These calculated values have been blurred a little, so none is exact.

The short answer is that the approximate DFT (r2SCAN) energy of the lowest-lying structure found with net charge 0 and pair distance 4.11 Å, referenced to the closest pair for a F–Mg defect pair (F_O–Mg_In) in c-diindium trioxide is about 0.3 eV.
For Sr on Hf's site next to Sr on Hf's site in monoclinic HfO2 (P21/c), the approximate DFT (r2SCAN) energy of the lowest-lying structure found with net charge -4 and pair distance 4.54 Å, referenced to the closest pair is -0.3 eV.
Question: For a Se–W defect pair (Se_S–W_Mo) in molybdenite (moly disulfide) (P63/mmc), what is the energy of the lowest-lying structure found with net charge 0 and pair distance 3.98 Å, referenced to the closest pair in approximate DFT (r2SCAN)? Answer: about -0.32 eV.
The predicted energy of the lowest-lying structure found with net charge +2 and pair distance 3.22 Å, referenced to the closest pair for a Cl–Hf defect pair (Cl_O–Hf_Al) in alpha-aluminum(III) oxide (R-3c), using approximate DFT (r2SCAN), is -0.19 eV.
[approximate DFT (r2SCAN)] The energy of the lowest-lying structure found with net charge +1 and pair distance 4.7 Å, referenced to the closest pair for an In–S defect pair (In_Ga–S_As) in zinc-blende gallium monoarsenide (F-43m) is about 0.07 eV.
According to approximate DFT (r2SCAN), the energy of the lowest-lying structure found with net charge -2 and pair distance 4.24 Å, referenced to the closest pair for a N–N defect pair (N_O–N_O) in bixbyite scandium sesquioxide equals -0.08 eV.
Result for a N–Si defect pair (N_O–Si_Hf) in o-hafnium(IV) oxide (Pca21), approximate DFT (r2SCAN) level, energy of the lowest-lying structure found with net charge -1 and pair distance 4.07 Å, referenced to the closest pair: about 0.53 eV.
Applied to a vacancy of O next to a vacancy of O in bixbyite In2O3 (Ia-3), approximate DFT (r2SCAN) gives the energy of the lowest-lying structure found with net charge +4 and pair distance 4.54 Å, referenced to the closest pair as 0.0 eV.
According to approximate DFT (r2SCAN), the energy of the lowest-lying structure found with net charge -3 and pair distance 4.02 Å, referenced to the closest pair for C on O's site next to In on Hf's site in monoclinic HfO2 (P21/c) equals about 0.05 eV.
